Ni2Si3 (space group P21/c) | ML-r²SCAN | predicted band-gap energy: 0.00 eV